Neural-network predictions:

Compound, Space group, Case, Theory, Remark, Result
crystalline Ir3Ta on amorphous Al2O3, -, -, ML-r2SCAN, a learned potential made the glass; this method failed a lab check, effective metal work function 4.82 eV
Li2MgHf2N4 (lithium magnesium hafnium nitride), Pm, (010) surface plane, ML-r2SCAN, -, IP 3.93 eV
intermetallic La5Mg3AlZn, C2/m, -, ML-r2SCAN, -, estimated band gap 0.00 eV
"gallium-silicon-selenium glass (11 at.% Ga, 32 at.% Si and 57 at.% Se)", -, -, ML-r2SCAN+rVV10, a learned potential made the glass, mass density 3.54 g/cc